{"compound": "W3OsAl8C8O4", "space_group": "R3m", "system": "diffusion of interstitial oxygen, path: the easiest", "method": "ML-r2SCAN on a learned potential's paths", "diffusion energy barrier [eV]": 1.72}
{"compound": "Ta4O3Sb", "space_group": "Pm-3m", "system": "diffusion of interstitial antimony, path: the easiest", "method": "ML-r2SCAN on a learned potential's paths", "diffusion energy barrier [eV]": 0.76}
{"compound": "H13C14SN5O5", "space_group": "Cc", "system": "diffusion of interstitial nitrogen, ion charge: 2, path: the easiest", "method": "ML-r2SCAN+rVV10 on a learned potential's paths", "diffusion energy barrier [eV]": 0.77}
{"compound": "BaSi16As4Pt4Rh", "space_group": "Pmmm", "system": "Ba migration by the vacancy mechanism, path: the easiest", "method": "ML-r2SCAN on a learned potential's paths", "diffusion energy barrier [eV]": 2.94}
{"compound": "Al2BaSiO6", "space_group": "R32", "system": "silicon vacancy hopping, ion charge: 2, path: the easiest", "method": "ML-r2SCAN on a learned potential's paths", "diffusion energy barrier [eV]": 2.44}
{"compound": "Dy2SbTe", "space_group": "P4/mmm", "system": "dysprosium vacancy hopping, path: the easiest", "method": "ML-r2SCAN+rVV10 on a learned potential's paths", "diffusion energy barrier [eV]": 2.10}
{"compound": "Mo3Sr8BaO18", "space_group": "P1", "system": "strontium vacancy hopping, ion charge: 3, path: the easiest", "method": "ML-r2SCAN on a learned potential's paths", "diffusion energy barrier [eV]": 1.22}
{"compound": "strontium pyrovanadate", "space_group": "P-1", "system": "strontium vacancy hopping, ion charge: 2, path: the easiest", "method": "ML-HSE06 on a learned potential's paths", "diffusion energy barrier [eV]": 1.35}
{"compound": "Gd4C5", "space_group": "Pbam", "system": "diffusion of interstitial gadolinium, path: the easiest", "method": "ML-r2SCAN on a learned potential's paths", "diffusion energy barrier [eV]": 1.06}
{"compound": "Cu7MgO8", "space_group": "P3m1", "system": "diffusion of interstitial oxygen, path: the easiest", "method": "ML-r2SCAN on a learned potential's paths", "diffusion energy barrier [eV]": 1.09}
{"compound": "Al4SbP3", "space_group": "P-43m", "system": "aluminum vacancy hopping, ion charge: 3, path: the easiest", "method": "ML-r2SCAN+rVV10 on a learned potential's paths", "diffusion energy barrier [eV]": 1.43}
{"compound": "Pd2Si3", "space_group": "P-3m1", "system": "Si migration by the interstitial mechanism, path: the easiest", "method": "ML-r2SCAN on a learned potential's paths", "diffusion energy barrier [eV]": 0.57}